Rough figures, taken from calculations and perturbed at random

According to approximate hybrid DFT (HSE06), C on N's site next to Mg on Al's site in wurtzite AlN in P63mc (remark: C_N–Mg_Al(+5) can rearrange into a lower defect; C_N–Mg_Al(+5) may not be converged; C_N–Mg_Al(+4) can rearrange into a lower defect; C_N–Mg_Al(+4) may not be converged) has a (4+/5+) thermodynamic transition level below the conduction band edge of 5.8 eV.
At the approximate hybrid DFT (HSE06) level, Ga on Mg's site next to Na on Mg's site in MgO in Fm-3m shows a (2-/0) thermodynamic transition level below the conduction band edge of 0.03 eV.
At the approximate hybrid DFT (HSE06) level, Mo on In's site next to a vacancy of In in bixbyite In2O3 in Ia-3 (remark: the host may rearrange around Mo_In–v_In(+3)) shows a (0/3+) thermodynamic transition level below the conduction band edge of 1.65 eV.
According to approximate hybrid DFT (HSE06), a defect pair of a silicon-on-indium substitution and a phosphorus vacancy in cubic InP in F-43m has a (2+/3+) thermodynamic transition level below the conduction band edge of 1.8 eV.
According to approximate hybrid DFT (HSE06), a defect pair of a zirconium-on-yttrium substitution and a zirconium-on-yttrium substitution in C-type Y<sub>2</sub>O<sub>3</sub> has a (2-/-) thermodynamic transition level below the conduction band edge of -0.36 eV.
According to approximate hybrid DFT (HSE06), a defect pair of a titanium-on-hafnium substitution and a hafnium vacancy in polar orthorhombic HfO<sub>2</sub> in Pca2<sub>1</sub> (remark: Ti_Hf–v_Hf(-4) may not be converged; Ti_Hf–v_Hf can rearrange into a lower defect) has a (4-/2-) thermodynamic transition level below the conduction band edge of 3.73 eV.
At the approximate hybrid DFT (HSE06) level, a defect pair of a nitrogen-on-oxygen substitution and a silicon-on-scandium substitution in bixbyite Sc<sub>2</sub>O<sub>3</sub> shows a (2+/3+) thermodynamic transition level below the conduction band edge of 3.51 eV.
At the approximate hybrid DFT (HSE06) level, a defect pair of a magnesium-on-aluminum substitution and an oxygen vacancy in alpha-Al<sub>2</sub>O<sub>3</sub> in R-3c shows a (0/+) thermodynamic transition level below the conduction band edge of 4.11 eV.
According to approximate hybrid DFT (HSE06), Al on Si's site next to Sn on Si's site in alpha-quartz SiO2 in P3221 has a (-/0) thermodynamic transition level below the conduction band edge of 5.22 eV.
At the approximate hybrid DFT (HSE06) level, a defect pair of germanium on a lattice site and iron in an interstitial position in diamond cubic Si in Fd-3m shows a (0/+) thermodynamic transition level below the conduction band edge of 0.13 eV.